A fitted model's guesses for known or invented materials (not first-principles results)

| crystal | space group | theory | electron effective mass [m₀] |
|---|---|---|---|
| BaAg2MgF6 | Cmcm | ML-r2SCAN | 0.58 |
| Ca1 Fe2 Na6 O8 Sr1 | Cm, monoclinic | ML-r2SCAN+U | 0.61 |
| Rb3K3SrI8 | R-3m | ML-r2SCAN+rVV10 | 0.39 |
| Br24 Ca1 K4 Sb3 Sc1 | I$\bar{4}$m2, tetragonal | ML-r2SCAN+rVV10 | 0.65 |
| Ca$_8$Cd$_2$PbSe$_{11}$ (calcium cadmium lead selenide) | P2$_1$/c, monoclinic | ML-r2SCAN+rVV10 | 0.45 |
| CoMnCr$_4$O$_8$ (cobalt manganese chromium oxide) | F$\bar{4}$3m, cubic | ML-r2SCAN+U | 1.69 |
| Lu(NO3)(OH)2 | P21 | ML-r2SCAN+rVV10 | 8.4 |
| cuspidine-type Gd$_4$Ga$_2$O$_9$ | - | ML-r2SCAN+U | 0.49 |
| NaRbCa2As2 | P4mm | ML-r2SCAN+rVV10 | 0.262 |
| B2 Ga2 Gd1 H2 O10 Tm1 | P2$_1$, monoclinic | ML-r2SCAN | 0.69 |
| Rb2Ga6NiTe11 | R3 | ML-r2SCAN+rVV10 | 1.89 |
| As1 Ba2 P1 Zn1 | P2$_1$/m, monoclinic | ML-r2SCAN+rVV10 | 0.64 |
| Ce$_7$Ni$_2$O$_{16}$ (cerium nickel oxide) | I4$_1$/amd, tetragonal | ML-HSE06 with spin-orbit coupling where it matters, over all directions | 16.9 |
| C$_2$H$_6$PONSF$_2$ | P$\bar{1}$, triclinic | ML-r2SCAN+rVV10 | 2.8 |
| CdInGaSe$_4$ (cadmium indium gallium selenide) | I$\bar{4}$, tetragonal | ML-r2SCAN | 0.161 |
| Br2 Ir1 O5 S1 Si1 | P$\bar{6}$c2, hexagonal | ML-r2SCAN+rVV10 | 6.8 |